Properties predicted by machine learning for known or invented materials:

Calculations on Zr2AgAs (Amm2, orthorhombic) with ML-r²SCAN (remark: probably metallic, and in good metals electrons carry most of the heat) yield a κ_min of 0.81 W/(m K).
With ML-r²SCAN, we obtain for Ba8Mg12Ag11Pt9 (P6_3/mmc, hexagonal) (remark: probably metallic, and in good metals electrons carry most of the heat) a κ_min of 0.44 W/(m K).
With ML-r²SCAN, we obtain for La9In12Te2Se (C2/m) (remark: probably metallic, and in good metals electrons carry most of the heat) a κ_min of 0.46 W/(m K).
With ML-r²SCAN+rVV10, we obtain for Ba2SC (Pnma, orthorhombic) a κ_min of 0.43 W/(m K).
With ML-r²SCAN, we obtain for Mg8Pd2Rh (Immm, orthorhombic) (remark: probably metallic, and in good metals electrons carry most of the heat) a κ_min of 0.82 W/(m K).
With ML-r²SCAN+rVV10, we obtain for CsCu2NbTe4 (P-4, tetragonal) a κ_min of 0.30 W/(m K).
Calculations on CuSn(BO3)2 (P-1, triclinic) with ML-r²SCAN+U yield a κ_min of 1.8 W/(m K).
With ML-r²SCAN+U, we obtain for BiB2ScO6 (R3, rhombohedral) a κ_min of 1.4 W/(m K).